Estimates, from a fitted model

# ML-estimated dielectric constant ε_∞
Sc0.6Y0.4N (scandium yttrium nitride): 8.9
Gd2RuMgO6: 5.4
PdCl4 (palladium chloride): 5.2
Dy2MgZn2S6 (dysprosium magnesium zinc sulfide): 5.7
Pr0.06Nd0.94FeO2.985 (praseodymium neodymium iron oxide): 5.4
Ca2Mg2Fe12O22 (calcium magnesium iron oxide): 5.3
CoAg2I4 (cobalt silver iodide): 4.92
NaBeP (sodium beryllium phosphide): 6.6